# Surrogate-model predictions for materials that may not exist (not simulated directly)

| crystal | space group | system | method | remark | transition level ε(0/-1) measured from the VBM [eV] |
|---|---|---|---|---|---|
| strontium trisulfide | P-42_1m | H-for-S substitution (H_S) | ML-HSE06 | further charges may be stable | 1.20 |